Estimates, from a fitted model

For each compound: ML-estimated Debye temperature Θ_D [K]; ML-estimated bulk modulus [gigapascals]; ML-estimated heat conductivity [W/(m K)]
cerium ruthenium boride Ce₂Ru₅B₄ 348 203 11.3
niobium strontium selenide NbSrSe₂ 275 70 2.36
strontium gallium aluminum germanide SrGa₀.₅₆Al₀.₄₄Ge 281 51 11.8
TmCu4Ge 317 116 21.4
CuIr₂Te₃.₅S₀.₅ 168 85 3.45
AlGa₀.₀₁Gd₀.₄₉₅Ni₀.₄₉₅ intermetallic 364 89 21.0
ruthenium nitride Ru₂N 414 307 22.2
ZrEuPb intermetallic 179 48.1 4.12